Ca2CuIrW3O15 (space group P21)
functional: ML-DFT (r2SCAN)
remark: without LO-TO splitting
highest optical phonon frequency at Γ: 935 cm-1

CaYCuTe2Se (space group Cmcm)
functional: ML-DFT (r2SCAN)
remark: without LO-TO splitting
highest optical phonon frequency at Γ: 196 cm-1

orthorhombic SrGeO2(OH)2 (space group Fdd2)
functional: ML-r2SCANh
remark: without LO-TO splitting
highest optical phonon frequency at Γ: 3117 cm-1

monoclinic KSrScSi2O7 (space group P21/m)
functional: ML-DFT (r2SCAN)
remark: without LO-TO splitting
highest optical phonon frequency at Γ: 1061 cm-1

orthorhombic CsSrF3 (space group Pnma)
functional: ML-r2SCAN+rVV10
remark: without LO-TO splitting
highest optical phonon frequency at Γ: 405 cm-1

orthorhombic BaAg2Se2 (space group Pnma)
functional: ML-r2SCAN+rVV10
remark: without LO-TO splitting
highest optical phonon frequency at Γ: 179 cm-1

monoclinic VGaTeS (space group Cc)
functional: ML-HSEsol
remark: without LO-TO splitting
highest optical phonon frequency at Γ: 388 cm-1

Al2SeF4 (space group Amm2)
functional: ML-r2SCAN+rVV10
remark: without LO-TO splitting
highest optical phonon frequency at Γ: 695 cm-1

hexagonal Mg3Nb7Ga8Pd2Rh7 (space group P6/m)
functional: ML-DFT (r2SCAN)
remark: without LO-TO splitting
highest optical phonon frequency at Γ: 297 cm-1

cubic Ba3SrLu2Ta2O12 (space group Fm-3m)
functional: ML-PBE0
remark: without LO-TO splitting
highest optical phonon frequency at Γ: 864 cm-1

Ba2TiTa2O6(BO3)2 (space group R-3)
functional: ML-r2SCANh
remark: without LO-TO splitting
highest optical phonon frequency at Γ: 1232 cm-1

cubic SrCa3Sc2Nb2O12 (space group Pn-3)
functional: ML-DFT (r2SCAN)
remark: without LO-TO splitting
highest optical phonon frequency at Γ: 827 cm-1

orthorhombic VBRh2O7 (space group Pnma)
functional: ML-DFT (r2SCAN)
remark: without LO-TO splitting
highest optical phonon frequency at Γ: 1111 cm-1

orthorhombic Cs4RbZrAl2TeBr13 (space group Cmmm)
functional: ML-r2SCAN+rVV10
remark: without LO-TO splitting
highest optical phonon frequency at Γ: 369 cm-1

trigonal Mg2Al2Te2Se3 (space group P-3m1)
functional: ML-r2SCAN+rVV10
remark: without LO-TO splitting
highest optical phonon frequency at Γ: 483 cm-1

trigonal RbK2Yb(PO4)2 (space group P-3m1)
functional: ML-DFT (r2SCAN)
remark: without LO-TO splitting
highest optical phonon frequency at Γ: 1164 cm-1